Machine-learning estimates, not calculations

With estimated r²SCAN+rVV10, we obtain for P-4m2 AlInP<sub>2</sub>(001) [zincblende (100)] with a Fm-3m Pt(100) overlayer (remark: this method failed a lab check: work of separation) a work of separation of 2.81 J/m².
With estimated r²SCAN+rVV10, we obtain for R-3m RbSmSe<sub>2</sub>(0001) with an I-42d CuGaTe<sub>2</sub>(110) overlayer a work of separation of 0.24 J/m².
Calculations on P-4m2 CdZnTe<sub>2</sub>(100) [zincblende (110)] with a Fm-3m InTe(100) overlayer with estimated r²SCAN+rVV10 (remark: this method failed a lab check: work of separation) yield a work of separation of 0.42 J/m².
Calculations on P4<sub>2</sub>/mnm RuO<sub>2</sub>(100) with a P6/mmm ZrB<sub>2</sub>(10-11) overlayer with estimated r²SCAN+rVV10 yield a work of separation of 4.28 J/m².
With estimated r²SCAN+rVV10, we obtain for P4/nmm ThOS(001) on I-4 Cu2ZnSnSe4(100) a work of separation of 0.56 J/m².
Calculations on Rh(111) on Nb2C(0001) (anti-CdI2 structure) with estimated r²SCAN+rVV10 (remark: this method has passed no lab check, and failed one on pairs that react) yield a work of separation of 6.01 J/m².
Calculations on I4/mmm Bi<sub>2</sub>O<sub>2</sub>Se(101) with a P-3m1 HfSe<sub>2</sub>(0001) overlayer with estimated r²SCAN+rVV10 yield a work of separation of 0.33 J/m².
With estimated r²SCAN+rVV10, we obtain for Fm-3m YB<sub>12</sub>(100) with a P6<sub>3</sub>/mmc Re(0001) overlayer a work of separation of 4.78 J/m².
Calculations on I-42d AgGaSe<sub>2</sub>(103) with a F-43m CdSe(110) overlayer with estimated r²SCAN+rVV10 yield a work of separation of 0.41 J/m².
Calculations on I4<sub>1</sub>/a BaWO<sub>4</sub>(001) with a Pm-3m KMnF<sub>3</sub>(100) overlayer with estimated r²SCAN+rVV10 yield a work of separation of 0.92 J/m².
With estimated r²SCAN+rVV10, we obtain for Im-3m Na(111) on C2/m Ni3Sn4(100) a work of separation of 1.43 J/m².
Calculations on I4/mcm Hf2Si(001) on P6/mmm VB2(10-12) with estimated r²SCAN+rVV10 yield a work of separation of 4.72 J/m².
Calculations on I-42d CuGaTe<sub>2</sub>(110) with a P4/mmm CoPt(100) overlayer with estimated r²SCAN+rVV10 (remark: this method failed a lab check: work of separation) yield a work of separation of 1.96 J/m².
Calculations on I-42d CuGaSe<sub>2</sub>(103) with an I4/mmm Pt<sub>2</sub>Si(112) overlayer with estimated r²SCAN+rVV10 (remark: this method failed a lab check: work of separation) yield a work of separation of 1.44 J/m².
Calculations on Pm-3m HfRu(110) on Pnnm OsSb2(010) with estimated r²SCAN+rVV10 (remark: this method failed a lab check: work of separation) yield a work of separation of 2.52 J/m².
With estimated r²SCAN+rVV10, we obtain for Cmc2<sub>1</sub> Si<sub>2</sub>N<sub>2</sub>O(100) with a Pm-3m TiIr<sub>3</sub>(110) overlayer (remark: this method failed a lab check: work of separation) a work of separation of 3.32 J/m².
With estimated r²SCAN+rVV10, we obtain for P-4m2 AlInAs2(100) [zincblende (110)] on P63/mmc SrIn2P2(10-10) a work of separation of 0.84 J/m².
With estimated r²SCAN+rVV10, we obtain for Cmcm BaPd(111) with a P6<sub>3</sub>/mmc Ru(10-11) overlayer a work of separation of 2.7 J/m².
Calculations on Pbam Ru<sub>5</sub>Si<sub>3</sub>(010) with a P6/mmm YGa<sub>2</sub>(10-11) overlayer with estimated r²SCAN+rVV10 yield a work of separation of 3.29 J/m².
Calculations on I4/mmm SrGa4(101) on P4/nmm LaOBr(001) with estimated r²SCAN+rVV10 (remark: this method failed a lab check: work of separation) yield a work of separation of 0.5 J/m².
Calculations on P6<sub>3</sub>/mmc CuAlO<sub>2</sub>(10-10) with a Fm-3m YP(100) overlayer with estimated r²SCAN+rVV10 (remark: this method failed a lab check: work of separation) yield a work of separation of 0.69 J/m².
Calculations on Pnma NiGe(101) with a P-6m2 TaN(11-20) overlayer with estimated r²SCAN+rVV10 yield a work of separation of 3.07 J/m².
Calculations on Fm-3m Ir(110) with a Fm-3m HfN(100) overlayer with estimated r²SCAN+rVV10 yield a work of separation of 3.95 J/m².
Calculations on P4<sub>2</sub>/mnm FeF<sub>2</sub>(001) with a Fm-3m LiF(100) overlayer with estimated r²SCAN+rVV10 yield a work of separation of 0.7 J/m².
With estimated r²SCAN+rVV10, we obtain for Fm-3m ZrC(100) with a Fd-3m Pd<sub>13</sub>Te<sub>3</sub>(100) overlayer a work of separation of 3.25 J/m².
With estimated r²SCAN+rVV10, we obtain for C2/m Sr<sub>2</sub>Ru<sub>3</sub>O<sub>10</sub>(100) with a P6<sub>3</sub>/mmc PtSb(10-10) overlayer a work of separation of 1.05 J/m².
With estimated r²SCAN+rVV10, we obtain for R-3c AlF<sub>3</sub>(11-20) with a P4/mmm NbIr(101) overlayer (remark: this method failed a lab check: work of separation) a work of separation of 0.88 J/m².
With estimated r²SCAN+rVV10, we obtain for Cmcm TiSi2(021) on Pa-3 PdAs2(110) a work of separation of 1.93 J/m².
Calculations on Sn(100) bonded to zinc blende-structured BN(110) with estimated r²SCAN+rVV10 (remark: this method failed its lab check) yield a work of separation of 0.54 J/m².
With estimated r²SCAN+rVV10, we obtain for R-3m NaYS<sub>2</sub>(10-14) with a Cmcm NiB(110) overlayer (remark: this method failed a lab check: work of separation) a work of separation of 1.65 J/m².
With estimated r²SCAN+rVV10, we obtain for I4/m Ga<sub>2</sub>Te<sub>5</sub>(100) with a Pm-3m MgPd(110) overlayer (remark: this method failed a lab check: work of separation) a work of separation of 1.2 J/m².
With estimated r²SCAN+rVV10, we obtain for Zr(0001) on Bi2O3(−101) (bismite structure) (remark: this method failed a lab check: a work of adhesion's change between two substrates) a work of separation of 4.05 J/m².